ML estimates (not calculations).

[ML-r2SCAN+rVV10] monolayer GeS on Y(10-10): energy per unit area to separate the interface into unrelaxed slabs = 5.11 J/m^2
[ML-HSE06 with spin–orbit coupling] AlAs0.5625P0.4375/Si0.0625Ge0.875Sn0.0625 on InP(001) (remark: this method failed a lab check): band offset CBM(Si0.0625Ge0.875Sn0.0625) − CBM(AlAs0.5625P0.4375) = -0.13 eV
[ML-r2SCAN] ordered Hf0.5Ti0.5Pd2Al [P-6m2, no. 187]: plasma energy ħω_p = 4.04 eV
[ML-r2SCAN+rVV10] TiTeSe homobilayer (remark: this method failed a lab check): work of separation W_sep = 0.331 J/m^2